Estimated by a model fitted to DFT

Q: What does ML-predicted r2SCAN+rVV10 give for cubic holmium monotelluride (100)/cubic SmRh(111)?
A: The work per unit area to separate the interface into two free surfaces is 2.01 J/m².

Task: estimate the ML-predicted r2SCAN+rVV10 result for hexagonal ytterbium disilicide (10-11)/orthorhombic Pd7Se4(100).
Answer: work per unit area to separate the interface into two free surfaces 2.59 J/m²

Task: estimate the ML-predicted r2SCAN+rVV10 result for the zinc(0001)/lead(II) oxide (001) (litharge type) interface (remark: this method failed a lab check: a work of adhesion's change between two substrates).
Answer: reversible work per unit area to separate the interface into two free surfaces 0.35 J/m²

Task: estimate the ML-predicted r2SCAN+rVV10 result for cubic NdZn(111)/tetragonal V3S(101).
Answer: work per unit area to separate the interface into two free surfaces 2.93 J/m²

Task: estimate the ML-predicted r2SCAN+rVV10 result for rhombohedral Mo3Te4(10-11)/cubic LaNi2(110).
Answer: work per unit area to separate the interface into two free surfaces 1.94 J/m²

Task: estimate the ML-predicted r2SCAN+rVV10 result for hexagonal molybdenum phosphide (0001)/orthorhombic strontium zinc oxide (001) (remark: this method failed a lab check: work of separation).
Answer: work per unit area to separate the interface into two free surfaces 2.64 J/m²

Q: What does ML-predicted r2SCAN+rVV10 give for Fm-3m TaN(100) on P63/mmc Mo2GaC(0001)?
A: The work per unit area to separate the interface into two free surfaces is 4.17 J/m².

Q: What does ML-predicted r2SCAN+rVV10 give for tetragonal InGaSb2(112) [zincblende (110)]/tetragonal zinc fluoride (100)?
A: The work per unit area to separate the interface into two free surfaces is 0.57 J/m².

Q: What does ML-predicted r2SCAN+rVV10 give for cubic HoTl(111)/hexagonal Ti2GaN(0001)?
A: The work per unit area to separate the interface into two free surfaces is 3.02 J/m².

Task: estimate the ML-predicted r2SCAN+rVV10 result for monoclinic protactinium oxytribromide (10-1)/cubic barium oxide (100).
Answer: work per unit area to separate the interface into two free surfaces 0.35 J/m²

Task: estimate the ML-predicted r2SCAN+rVV10 result for cubic platinum(100)/cubic potassium fluoride (100) (remark: this method failed a lab check: work of separation).
Answer: work per unit area to separate the interface into two free surfaces 0.4 J/m²

Task: estimate the ML-predicted r2SCAN+rVV10 result for cubic ScPtSb(100)/tetragonal HgCdTe2(001) [zincblende (100)].
Answer: work per unit area to separate the interface into two free surfaces 1.06 J/m²

Task: estimate the ML-predicted r2SCAN+rVV10 result for La(111) on Mo2C(110) (ζ-Fe2N structure) (remark: this method has passed no lab check, and failed one on pairs that react).
Answer: reversible work per unit area to separate the interface into two free surfaces 3.34 J/m²

Q: What does ML-predicted r2SCAN+rVV10 give for cubic NbIr3(100)/tetragonal SrGa4(112)?
A: The work per unit area to separate the interface into two free surfaces is 3.98 J/m².

Q: What does ML-predicted r2SCAN+rVV10 give for tetragonal tantalum dioxide (110)/hexagonal AuSn(10-11)?
A: The work per unit area to separate the interface into two free surfaces is 1.21 J/m².

Q: What does ML-predicted r2SCAN+rVV10 give for tetragonal Sr4As2O(001)/cubic copper niobium sulfide (100)?
A: The work per unit area to separate the interface into two free surfaces is 1.09 J/m².

Task: estimate the ML-predicted r2SCAN+rVV10 result for cubic praseodymium dihydride (111)/tetragonal zirconium dihydride (101).
Answer: work per unit area to separate the interface into two free surfaces 1.41 J/m²

Task: estimate the ML-predicted r2SCAN+rVV10 result for Fm-3m K2Pt(110) on Pna21 MgSiN2(010).
Answer: work per unit area to separate the interface into two free surfaces 0.78 J/m²

Q: What does ML-predicted r2SCAN+rVV10 give for the lanthanum(001)/Al-ended aluminum diboride (0001) (aluminium diboride type) interface (remark: this method has passed no lab check, and failed one on pairs that react)?
A: The reversible work per unit area to separate the interface into two free surfaces is 2.07 J/m².

Q: What does ML-predicted r2SCAN+rVV10 give for cubic TiIr3(100)/rhombohedral lanthanum aluminate (01-12) (remark: this method failed a lab check: work of separation)?
A: The work per unit area to separate the interface into two free surfaces is 1.89 J/m².

Q: What does ML-predicted r2SCAN+rVV10 give for rhombohedral Ti5Al2C3(0001)/tetragonal zinc cyanamide (110) (remark: this method failed a lab check: work of separation)?
A: The work per unit area to separate the interface into two free surfaces is 2.15 J/m².

Q: What does ML-predicted r2SCAN+rVV10 give for tetragonal HfSiS(001)/orthorhombic Ag2BaSnS4(001) (remark: this method failed a lab check: work of separation)?
A: The work per unit area to separate the interface into two free surfaces is 0.37 J/m².

Task: estimate the ML-predicted r2SCAN+rVV10 result for cubic HfRu(111)/cubic aluminum antimonide (111)B (remark: this method failed a lab check: work of separation).
Answer: work per unit area to separate the interface into two free surfaces 3.79 J/m²

Q: What does ML-predicted r2SCAN+rVV10 give for cubic gold(110)/orthorhombic scandium(III) telluride (001) (remark: this method failed a lab check: work of separation)?
A: The work per unit area to separate the interface into two free surfaces is 1.24 J/m².